CdSbAs(11-20) surface (#160) | ML-RPBE | H adsorption energy (RPBE): 0.25 eV
Th2SiP(10-14) surface (#166) | ML-RPBE | H adsorption energy (RPBE): -0.13 eV
aluminum nickel hafnium oxide Al4NiHf2O12 (#2), (02-1) facet | an ML model of the study of adsorption in HSE06+D4 (starting from r²SCAN's structures) | HSE06+D4 adsorption energy of hydrogen: -3.17 eV
Sn2GeTe27 (P6/mmm), (30-31) surface | ML-RPBE | H adsorption energy (RPBE): 0.21 eV
Li2UGeO6(121) surface (#84) | ML-BEEF-vdW, on RPBE's structures | adsorption energy ΔE_O calculated with the BEEF-vdW functional: 2.91 eV
intermetallic Ca3Mg4Ga4(211) surface (#217) | ML-BEEF-vdW, on RPBE's structures | adsorption energy ΔE_H calculated with the BEEF-vdW functional: -0.48 eV
NiCu (Pm-3m), (110) surface | ML-BEEF-vdW, on RPBE's structures | adsorption energy ΔE_S calculated with the BEEF-vdW functional: -1.83 eV
zinc indium chromium sulfide ZnInCrS4 (#91), (110) facet | an ML model of the study of adsorption in HSE06 (starting from r²SCAN's structures) | adsorption energy E_ads of CO calculated with the HSE06 hybrid functional: -0.55 eV
intermetallic HfPt2Zn(100) surface (#59) | an ML model of the study of adsorption in HSE06 (starting from r²SCAN's structures) | HSE06-calculated nitrogen adsorption energy ΔE_N: -0.19 eV
Co4InBi3 (P63/mmc), (10-11) surface | ML-RPBE | CO adsorption energy using the revised PBE functional of Hammer, Hansen and Nørskov: -1.56 eV
intermetallic LaSn2(010) surface (#65) | ML-r2SCAN | DFT-r2SCAN adsorption energy of atomic hydrogen: 0.10 eV
intermetallic Ti6WRh5(201) surface (#65) | ML-RPBE | H adsorption energy (RPBE): -0.76 eV